Estimates, from a fitted model

Columns: ML-estimated elastic stiffness constant C12 [GPa]; ML-estimated atomic volume Ω [Å³]; ML-estimated enthalpy of formation [eV/atom]; ML-estimated melting point [K]
ZrSr6Si3Ge is 23 30.2 -0.54 1540
LaEuO3 is 80 15.61 -3.62 2454
Mo3Sb5.68Te1.32 (space group Im-3m) is 75 22.5 -0.15 1512
PIr is 160 14.25 -0.60 1740
iron gallium oxide (Fe1.96Ga0.04O3) is 150 10.13 -1.72 1747
Co-Pd compound Co0.75Pd0.25 is 150 12.14 -0.03 1588
Ta-W compound Ta0.8W0.2 is 170 17.56 -0.04 3016
K2SI6 is 11 38.8 -0.64 696
Er-Ga-Pd compound ErGaPd4 is 120 16.33 -0.81 1541
RbYF4 (space group I41/a) is 30 16.91 -3.98 1186
V0.1Ti0.9 is 90 17.20 -0.01 1603
Fe-Cu compound FeCu2 is 110 12.06 0.08 1283
thallium zinc cadmium fluoride (TlZn0.85Cd0.15F3) is 47 14.87 -2.29 923
rubidium gallium oxide (RbGaO2) is 51 16.41 -2.14 1670
Co-Ni compound Co0.18Ni3.82 is 150 10.92 -0.01 1670
MgTa2Pb3O9 is 80 13.38 -2.37 1596
Ge0.954Bi0.046 is 44 23.0 0.04 805
Sb0.05Mo0.95 is 170 15.72 0.02 2529
In-Al compound In0.17Al0.83 is 55 18.32 0.02 789
Cs-Fe-Ni compound CsFe5Ni is 48 16.91 0.10 1210
Mo3Sb5.3Te1.7 is 72 22.4 -0.17 1488
NiClF is 47 15.64 -1.60 1163
Ba3B2WO9 is 51 14.26 -2.96 1666
vanadium tin germanide (V5SnGe2) is 76 14.93 -0.35 1727
Mo-Au compound MoAu is 160 16.14 0.07 1828
KBr0.43Cl0.57 is 7.4 33.1 -2.17 980
F2 (space group #194) is 3.6 15.11 -0.22 76.5
indium tin oxide (In1.91Sn0.09O3.057) is 120 12.80 -1.89 1977
cesium tantalum niobium oxide (CsTaNb2O8) is 78 15.78 -2.87 1807
Te3Sn is 9 32.3 -0.17 776
rubidium silver bismuth chloride (Rb2AgBiCl6) is 21 30.5 -1.48 760
Pd-Au compound Pd0.95Au0.05 is 160 14.96 -0.01 1728